{"formula": "Mg3VN3", "sg": "Cmcm", "case": "S substitutional on N (S_N)", "xc": "ML-HSE06 hybrid DFT", "remark": "further charges may be stable", "transition level above valence band (+1/0) [eV]": 1.0}
{"formula": "AgBSe2", "sg": "I-42d", "case": "Se-on-B antisite defect (SeB)", "xc": "ML-r2SCAN with HSE06 band edges", "remark": "further charges may be stable", "transition level above valence band (+1/0) [eV]": 0.5}
{"formula": "Mg4ZnO5", "sg": "C2/m", "case": "Al on Zn's site", "xc": "ML-DD-RSH-CAM", "remark": "further charges may be stable", "transition level above valence band (+1/0) [eV]": 7.2}
{"formula": "CdGa2SnP4", "sg": "I-42m", "case": "Sn-on-Ga antisite defect (SnGa)", "xc": "ML-r2SCAN with HSE06 band edges", "remark": "further charges may be stable", "transition level above valence band (+1/0) [eV]": 1.7}
{"formula": "Mg2InPN4", "sg": "Pmn2_1", "case": "Zn substitutional on Mg (ZnMg)", "xc": "ML-HSE06 hybrid DFT", "remark": "further charges may be stable", "transition level above valence band (+1/0) [eV]": 0.1}
{"formula": "CaSb2O4", "sg": "P2_1/c", "case": "W substitutional on Sb (WSb)", "xc": "ML-r2SCAN with HSE06 band edges", "remark": "further charges may be stable", "transition level above valence band (+1/0) [eV]": 2.5}
{"formula": "Ba2Ca(BO3)2", "sg": "C2/m", "case": "Si substitutional on B (SiB)", "xc": "ML-r2SCAN with HSE06 band edges", "remark": "further charges may be stable", "transition level above valence band (+1/0) [eV]": 3.6}
{"formula": "BaMn3S4", "sg": "P2/c", "case": "interstitial S (S_i)", "xc": "ML-HSE06 hybrid DFT", "remark": "further charges may be stable", "transition level above valence band (+1/0) [eV]": 0.3}